Predictions of a model fitted to DFT (not simulated directly)

ordered Zr₄As₀.₅P₂.₅ (Pnma); ML-r²SCAN; ΔHf -1.39 eV/atom
ordered Na₀.₅Li₁.₅Ge₃ (Pnma); ML-r²SCAN (remark: without LO-TO splitting); highest optical phonon frequency at Γ 340 cm^-1
cerium(001) bonded to indium oxide (110) (bixbyite type); ML-r2SCAN+rVV10 with HSE06 band edges; electron Schottky barrier -0.65 eV
non-crystalline Se₅₄Ga₄₆; ML-r²SCAN (remark: a learned potential made the glass); dielectric constant κ (static) 12.1
BiSnY₄Te₂ (P2/m); ML-r2SCAN+rVV10; ΔHf -1.36 eV/atom
AlPt₈(411) slab (I4/mmm); ML-r²SCAN; work function 5.36 eV
TlTiTaO5 (Cc), neutral Tl vacancy, Tl-rich; ML-r²SCAN; formation energy 2.44 eV
Si33B14N37H16 glass (at.%, ρ = 1.827 g/cm³); ML-r2SCAN+rVV10 (remark: a learned potential made the glass); Young modulus 76 GPa